Estimates, from a fitted model

One useful number: FeEuGeS4 has an ML-estimated melting temperature of 1300 kelvin.